| Crystal | Space group | Functional | Result |
|---|---|---|---|
| tetragonal Sn2FeZn2ZrMg4Y | P4/mmm, no. 123 | ML-r2SCAN | visible transmittance T_vis at a film thickness of 10 nm 22.4 % |
| monoclinic BiAlAu3 | C2/m, no. 12 | ML-r2SCAN | absorptance averaged over the solar spectrum in the opaque limit 27.3 % |
| triclinic Pt10Fe3Zn6Ta3Sc | P1, no. 1 | ML-r2SCAN | optical absorption per unit volume of a small spherical particle in water between 400 and 700 nm 12.5 μm²/μm³ |
| monoclinic HoO2H2F | P21/m, no. 11 | ML-r2SCAN+rVV10 | elastic tensor component C12 59 GPa |
| orthorhombic InLa3O7 | P212121, no. 19 | ML-r2SCAN+U and HSE06 | highest thickness-shear piezoelectric coupling K² 0.4 % |
| Na2ZrSe2S | C2/m | ML-r2SCAN shifted to the HSE06 gap | Δn(λ → ∞) 0.205 |
| hexagonal Ir4In4Sc3Mg | P6/mmm, no. 191 | ML-r2SCAN | Re(ε) at 633 nm 0.8 |
| orthorhombic FeCaO2 | Pna21, no. 33 | ML-r2SCAN | phonon free energy F_ph(298 K) 24 meV atom⁻¹ |
| tetragonal K10O3Br4 | I4/mmm, no. 139 | ML-r2SCAN+rVV10 | DOS effective mass m*_DOS (holes) 4.3 m_e |
| CuZn2 | P21/m | ML-r2SCAN+rVV10 | maximum Drude plasma frequency 8.86 eV |
| tetragonal Ir2Ni3Rh | P4/mmm, no. 123 | ML-r2SCAN | spin polarization at the Fermi level -13 % |
| monoclinic Ir2RuLu8 | C2/m, no. 12 | ML-r2SCAN | interband ε_2 at 0.75 eV 35.9 |